Surrogate-model predictions

InSe(0001) (P6<sub>3</sub>/mmc)/tetragonal BaTe<sub>2</sub>(112) interface / ML-predicted r2SCAN+rVV10 / work of separation 0.31 J/m²
CrB-type NiB(110)/body-centered cubic Li(110) interface / ML-predicted r2SCAN+rVV10 / work of separation 2.84 J/m²
CsCl-type YAg(110)/ReO3-type UO<sub>3</sub>(110) interface / ML-predicted r2SCAN+rVV10 (remark: this method failed a lab check: work of separation) / work of separation 2.57 J/m²
ilmenite-type CaSnO<sub>3</sub>(01-12)/tetragonal AgGaS<sub>2</sub>(101) interface / ML-predicted r2SCAN+rVV10 / work of separation 0.97 J/m²